Surrogate-model predictions

rhombohedral lithium metatantalate, diffusion of interstitial S, charge state -2 by estimated r²SCAN -> migration barrier 1.25 eV
β-trisilicon tetranitride, diffusion of interstitial S, charge state +2 by surrogate r²SCAN -> migration barrier 0.66 eV
CdTe (space group F-43m), Sr migration by the vacancy mechanism, zinc-blende, on Cd's site, paired with a vacancy of Cd, charge -2 by ML-r²SCAN -> migration barrier 1.5 eV
zinc-blende aluminium arsenide, As-vacancy-assisted migration of As-site C, charge state -2 by ML-predicted r²SCAN -> migration barrier 2.55 eV
SiC (space group F-43m), I migration by the vacancy mechanism, 3C, on C's site, paired with a vacancy of C, charge +1 by ML-predicted HSE06 -> migration barrier 5.53 eV
zinc-blende indium monophosphide, diffusion of interstitial W, charge state +6 by ML-predicted r²SCAN -> migration barrier 2.62 eV
α-quartz silicon(IV) oxide, diffusion of interstitial Cu, charge state -1 by surrogate HSE06 -> migration barrier 0.23 eV
polar orthorhombic hafnium(IV) oxide, diffusion of interstitial Si, charge state +2 by ML-r²SCAN -> migration barrier 1.81 eV
tetragonal zirconium(IV) oxide, Zr-vacancy-assisted migration of Zr-site Al, charge state -5 by estimated r²SCAN -> migration barrier 2.57 eV
wurtzite aluminium nitride, diffusion of interstitial P, charge state +3 by surrogate r²SCAN -> migration barrier 1.58 eV
zinc-blende gallium(III) antimonide, diffusion of interstitial Sn, charge state 0 by surrogate r²SCAN -> migration barrier 0.78 eV
θ-aluminum(III) oxide, diffusion of interstitial As, charge state +3 by ML-predicted HSE06 -> migration barrier 1.14 eV
fcc copper, Cu-vacancy-assisted migration of Cu-site H by ML-r²SCAN -> migration barrier 0.58 eV
ordered ferroelectric hafnium zirconate, diffusion of interstitial Mn, charge state 0 by ML-estimated r²SCAN -> migration barrier 1.86 eV
ordered zinc-blende InGaAs2, diffusion of interstitial Se, charge state -2 by ML-r²SCAN -> migration barrier 0.85 eV
rutile germanium(IV) oxide, diffusion of interstitial Sr, charge state +2 by estimated r²SCAN -> migration barrier 0.82 eV
Y3Al5O12 (space group Ia-3d), Co migration by the interstitial mechanism, garnet, charge +1 by surrogate HSE06 -> migration barrier 0.69 eV
BAs (space group F-43m), Mn migration by the interstitial mechanism, zinc-blende, charge 0 by ML-predicted r²SCAN -> migration barrier 1.81 eV
C54 titanium disilicide, Si-vacancy-assisted migration of Si-site Ta by ML-predicted r²SCAN -> migration barrier 1.77 eV
rock-salt magnesium monoxide, diffusion of interstitial Ti, charge state +1 by ML-estimated r²SCAN -> migration barrier 1.32 eV
ZnS (space group F-43m), Ru migration by the interstitial mechanism, zinc-blende, charge +3 by estimated r²SCAN -> migration barrier 1.24 eV
bixbyite yttrium sesquioxide, diffusion of interstitial Mg, charge state 0 by ML-r²SCAN -> migration barrier 1.16 eV
orthorhombic disilicon dinitride oxide, diffusion of interstitial Sn, charge state +2 by ML-predicted r²SCAN -> migration barrier 0.92 eV
GaN (space group P63mc), Mn migration by the vacancy mechanism, wurtzite, on Ga's site, paired with a vacancy of Ga, charge -1 by surrogate HSE06 -> migration barrier 2.59 eV